* Nd3NbO7 (space group Pnma), neutral Nb vacancy, Nb-rich: ML-r²SCAN+U energy of formation 14.94 eV
* O6PdSrW (space group P312): ML-HSE estimated Eg 3.14 eV
* Mo2N in contact with AlGaN2(000-1): ML-r²SCAN energy per unit interface area 1.11 J/m^2
* two-layer VO(OH)2 slab: ML-r²SCAN+rVV10 (remark: this method failed a lab check) work of separation 0.933 J/m^2